Estimates, from a fitted model

Columns: ML-estimated stiffness coefficient C44 [GPa]; ML-estimated Debye temperature [K]; ML-estimated bulk modulus [GPa]; ML-estimated total thermal conductivity [W/(m K)]; ML-estimated shear modulus G [GPa]
Al₁.₃Pd₂.₇ 64, 317, 170, 46, 57
Cs₁.₇₃Rb₀.₂₇ 1.36, 42.0, 2.1, 18, 0.78
GdCrTeO₆ 73, 457, 150, 4.6, 70
Nb₀.₃Mo₀.₇ 79, 399, 240, 100, 91
Sm₂Tl₂InAsSe₈ 17.0, 173, 34, 0.40, 16.5
Ag₀.₉₈Cu₀.₀₂ 47.9, 227, 100, 400, 30.6
Cu₃Co 86, 360, 150, 90, 54
La₀.₉Y₀.₁ 17.0, 147, 29, 9, 15.0